# Values estimated by a neural network for materials that may not exist (not calculations)

ML-r2SCAN with spin–orbit coupling run on hexagonal Rb2OsO3 (space group P63/m) finished: spin-splitting parameter α of the conduction band = 0.000 eV Å
ML-r2SCAN+rVV10 run on tetragonal LaBiSb2 (space group P4/mmm) finished: elastic constant C13 = 46 GPa
ML-r2SCAN meta-GGA run on Ta5Fe6Ga (space group Immm) finished: Im ε_inter at ħω = 3 eV = 22
ML-r2SCAN meta-GGA run on monoclinic BaSr2(AsO4)2 (space group P21/c) finished: elastic constant C66 = 30 GPa
ML-r2SCAN with spin–orbit coupling run on monoclinic Cs2Nb3Cl9 (space group C2/m) finished: r2SCAN gap with SOC = 1.2 eV
ML-r2SCAN+rVV10 run on monoclinic Sr6MgCuBi3Sb2 (space group C2) finished: elastic constant C44 = 22 GPa
ML-r2SCAN meta-GGA run on rhombohedral La2Ru3Pt (space group R-3m) finished: reflectivity at 550 nm = 63 %
ML-HSE06 with spin–orbit coupling run on AlAs0.3125P0.5Sb0.1875–In0.125Ga0.875As0.8125P0.1875 heterointerface grown on InP(001) finished: predicted E_g(first layer) = 1.4 eV
ML-r2SCAN+rVV10 with HSE06 band edges run on LaPd3(110) on HfS3(001) (remark: this method failed a lab check) finished: p-type SBH = 1.6 eV
ML-r2SCAN meta-GGA run on cubic In2GaSi3 (space group Pn-3m) finished: magnetic moment per atom = 0.00 Bohr magnetons per atom
ML-r2SCAN shifted to the HSE06 gap run on hexagonal Sr3InN3 (space group P63/m) finished: n_o(589 nm) = 2.9
ML-r2SCAN meta-GGA run on trigonal ScAuGa (space group P-3m1) finished: DOS at the Fermi level = 0.38 per eV per atom